Machine-learning estimates, not calculations

The arsenic-selenium pair (AsO–SeO) in α-quartz SiO2 (P3_221) was studied in surrogate HSE06 (remark: shallow levels aren't counted), where its donor level (0/1+) above E_v equals 3.31 eV. Within surrogate HSE06, the antimony-nitrogen pair (Sb_Sr–N_i) in antiferrodistortive SrTiO3 (remark: shallow levels aren't counted) is found to have a transition level (4+/5+) above E_v of 1.12 eV. The germanium-molybdenum pair (GeLa–MoLa) in A-La2O3 was studied in estimated HSE06, where its binding energy of the complex for Fermi energy at mid-gap (isolated defects minus complex) equals 0.37 eV. The boron-scandium pair (BC–ScC) in diamond (C) was studied in ML-predicted HSE06 (remark: shallow levels aren't counted), where its double acceptor level (2-/1-) above E_v equals 4.66 eV. As on Al's site next to Ge on Al's site in θ-Al2O3 (C2/m) was studied in estimated HSE06, where its binding energy of the complex for As_Al′′ + Ge_Al′ → (As_Al–Ge_Al)′′′ (isolated defects minus complex) equals -0.26 eV. Within ML-estimated HSE06, the lithium-hydrogen pair (Li_Ge–H_i) in Ge is found to have a binding energy of the complex for neutral pair from neutral constituents (isolated defects minus complex) of 2.01 eV. Within ML-HSE06, In on Zr's site next to interstitial Na in HfZrO4 (Pc) (an ordered alloy) is found to have a binding energy of the complex for In_Zr′ + Na_i′ → (In_Zr–Na_i)′′ (isolated defects minus complex) of 0.32 eV. Rhenium diffusing interstitially in Ga1 N1 (q=+1) was studied in estimated r2SCAN, where its migration barrier equals 1.59 eV.